Surrogate-model predictions for known or invented materials.

With ML-DFT (r2SCAN), we obtain for Ni3Tl on amorphous SiO2 (remark: a learned potential made the glass) a rigid work of separation of 0.1 J/m².